Predictions of a model fitted to DFT for materials that may not exist

Compound  Space group  Case  Method  Remark  Result
trigonal Y₃Po₂Te₇C₃  #162  -  ML-optB86b-vdW  -  states at Fermi level 0.277 per eV per atom
orthorhombic CePAl  #62  -  ML-r2SCAN  -  spin polarisation of current -25 %
rhombohedral ZnGa₄As₄S  #160  at a temperature of 300 K  ML-r2SCAN  -  median speed (heat carriers) 2.54 km/s
melt-quenched amorphous Ta₆₇Y₃₀Si₃ (2.197 g/cc)  -  -  ML-r2SCAN+rVV10  a learned potential made the glass; the potential biases the coordination  mean coordination 9.3